Please note that all values here are machine-learned estimates of the indicated method's results, not actual calculations or measurements. Some random noise has been added.

Evaluating the energy of segregation (dopant at the optimal interface site minus dopant in the semiconductor) for a single Se atom replacing Si located at the SiGe(110)/Sb (arsenic type) boundary (remark: an idealized interface) with ML-estimated r2SCAN gives -1.4 eV.
For the segregation energy per atom (most stable interface position minus a position inside the semiconductor) for a-Ba0.8La0.2O1.1 on Si(100) with substitutional Ge at the interface (remark: an idealized interface; a learned potential made the glass), the ML-estimated r2SCAN value is -0.2 eV.
Modelling Ni3Sn4 on Si(100) with a single Cu interstitial at the interface (remark: an idealized interface) with ML-estimated r2SCAN, one finds that the interface segregation energy is -1.10 eV.
The ML-estimated r2SCAN value of the minimum segregation energy (interface minus semiconductor interior, at the most favourable site) for the Pd interstitial at the buried interface of TaGe2-covered Si(100) (remark: an idealized interface) is -1.4 eV.
In the ML-estimated r2SCAN description of interstitial Pt sitting between the Pt2Ge film and the Si(111) surface (remark: an idealized interface), the segregation energy per dopant atom is -1.2 eV.
As for one Se atom in place of a host Si atom at the Si(111) face beneath a layer of CaAl2 (remark: an idealized interface), the segregation energy (final minus initial energy as the dopant leaves the semiconductor interior for the best interface site) with ML-estimated r2SCAN comes out at about -1.98 eV.
